Values estimated by a neural network (not simulated directly)

Within ML-r²SCAN+U, Na2LiCo3BiF13 in Imma is found to have an estimated gap slope with log volume of 1.1 eV.
tetragonal HfAg6WS4O4 in P-4m2 was studied in ML-r²SCAN+rVV10, where its estimated gap slope with log volume equals -0.5 eV.
ZnSc2VO6 in P1 was studied in ML-r²SCAN+U, where its estimated gap slope with log volume equals 1.9 eV.
Within ML-r2SCAN, Ca4SiP4 in P21/c is found to have an estimated gap slope with log volume of 1.7 eV.
triclinic La12Sn5S28 in P1 was studied in ML-r²SCAN+rVV10, where its estimated gap slope with log volume equals 0.4 eV.
monoclinic GeOS in P21/c was studied in ML-r²SCAN+rVV10, where its estimated gap slope with log volume equals 1.7 eV.
monoclinic Ba4La3Nb2AlN10 in P21/m was studied in ML-r2SCAN, where its estimated gap slope with log volume equals 0.5 eV.
Within ML-r²SCAN+rVV10, monoclinic Cs2La7Cu4AsSeN12 in C2/m is found to have an estimated gap slope with log volume of 0.0 eV.
Within ML-r2SCAN, orthorhombic Cs2CrO4 in Pnma is found to have an estimated gap slope with log volume of -0.2 eV.
triclinic Sr4Sn3TeSe4O24 in P1 was studied in ML-r2SCAN, where its estimated gap slope with log volume equals -2.7 eV.
rhombohedral Rb5Ce3Nd2O10 in R3m was studied in ML-r2SCAN (remark: 4f levels left out), where its estimated gap slope with log volume equals 2.0 eV.
orthorhombic NaMgCo2F8 in Amm2 was studied in ML-r²SCAN+U, where its estimated gap slope with log volume equals 0.8 eV.